Estimates for ideal, clean interfaces

ML-r2SCAN+rVV10 gives ScS(100) deposited on CdCl2(0001) (remark: this method failed a lab check: work of separation) a work per unit area to separate the interface into two free surfaces of 0.37 J m-2. ML-r2SCAN+rVV10 predicts that Nb2C(100) deposited on Ru(10-11) has a work per unit area to separate the interface into two free surfaces of 4.42 J m-2. ML-r2SCAN+rVV10 predicts that MnIr(110) deposited on cubic ZnS(110) (remark: this method failed a lab check: work of separation) has a work per unit area to separate the interface into two free surfaces of 1.83 J m-2. ML-r2SCAN+rVV10 predicts that BaSiN2(010) deposited on SrCeN2(10-14) has a work per unit area to separate the interface into two free surfaces of 0.65 J m-2.